{"compound": "tetragonal Se3SBr8F32", "space_group": "#82", "method": "ML-DFT (r2SCAN)", "highest zone-centre LO frequency [cm⁻¹]": 759}
{"compound": "monoclinic MgGe2O4", "space_group": "#12", "method": "ML-r²SCAN+rVV10", "highest zone-centre LO frequency [cm⁻¹]": 807}
{"compound": "Cs4RbLiGa2F12", "space_group": "P2", "method": "ML-DFT (r2SCAN)", "highest zone-centre LO frequency [cm⁻¹]": 572}
{"compound": "monoclinic BaCaAlH7", "space_group": "#13", "method": "ML-DFT (r2SCAN)", "highest zone-centre LO frequency [cm⁻¹]": 1601}
{"compound": "orthorhombic TiGeTe4", "space_group": "#36", "method": "ML-r²SCAN+rVV10", "highest zone-centre LO frequency [cm⁻¹]": 283}
{"compound": "orthorhombic Ba2BiInSe5", "space_group": "#36", "method": "ML-r²SCAN+rVV10", "highest zone-centre LO frequency [cm⁻¹]": 234}
{"compound": "orthorhombic CoVO4", "space_group": "#63", "method": "ML-DFT (r2SCAN)", "highest zone-centre LO frequency [cm⁻¹]": 971}
{"compound": "hexagonal Sr3SiO5", "space_group": "#186", "method": "ML-DFT (r2SCAN)", "highest zone-centre LO frequency [cm⁻¹]": 1005}
{"compound": "BaSrNiO3", "space_group": "C2/m", "method": "ML-DFT (r2SCAN)", "highest zone-centre LO frequency [cm⁻¹]": 646}
{"compound": "Ag2CdSnTe4", "space_group": "I-4", "method": "ML-r²SCAN+rVV10", "highest zone-centre LO frequency [cm⁻¹]": 184}
{"compound": "Ba2BeO3", "space_group": "C2/c", "method": "ML-r²SCAN+U", "highest zone-centre LO frequency [cm⁻¹]": 1003}
{"compound": "monoclinic BaSnO2", "space_group": "#12", "method": "ML-DFT (r2SCAN)", "highest zone-centre LO frequency [cm⁻¹]": 620}
{"compound": "monoclinic ZrTi3Co8O20", "space_group": "#12", "method": "ML-DFT (r2SCAN)", "highest zone-centre LO frequency [cm⁻¹]": 798}
{"compound": "type IV KGdP4O12", "method": "ML-DFT (r2SCAN)", "highest zone-centre LO frequency [cm⁻¹]": 1335}
{"compound": "rhombohedral CsLaO2", "space_group": "#166", "method": "ML-DFT (r2SCAN)", "highest zone-centre LO frequency [cm⁻¹]": 452}
{"compound": "hexagonal LiMg(NH3)2(BH4)3", "space_group": "#176", "method": "ML-DFT (r2SCAN)", "highest zone-centre LO frequency [cm⁻¹]": 3251}
{"compound": "monoclinic AgInTeSe", "space_group": "#9", "method": "ML-r²SCAN+rVV10", "highest zone-centre LO frequency [cm⁻¹]": 214}
{"compound": "Sc2HfO5", "space_group": "Cmcm", "method": "ML-DFT (r2SCAN)", "highest zone-centre LO frequency [cm⁻¹]": 804}
{"compound": "orthorhombic FrCaI3", "space_group": "#62", "method": "ML-r²SCAN+rVV10", "highest zone-centre LO frequency [cm⁻¹]": 211}
{"compound": "triclinic NaAl4Ag3O8", "space_group": "#2", "method": "ML-DFT (r2SCAN)", "highest zone-centre LO frequency [cm⁻¹]": 851}
{"compound": "monoclinic Cr(AsF3)2(AsF6)2", "space_group": "#14", "method": "ML-r²SCAN+U+rVV10", "highest zone-centre LO frequency [cm⁻¹]": 767}
{"compound": "tetragonal BaCa4Te5", "space_group": "#139", "method": "ML-r²SCAN+rVV10", "highest zone-centre LO frequency [cm⁻¹]": 216}
{"compound": "rhombohedral KTlO2", "space_group": "#166", "method": "ML-DFT (r2SCAN)", "highest zone-centre LO frequency [cm⁻¹]": 458}
{"compound": "cubic IrAsS", "space_group": "#198", "method": "ML-DFT (r2SCAN)", "highest zone-centre LO frequency [cm⁻¹]": 387}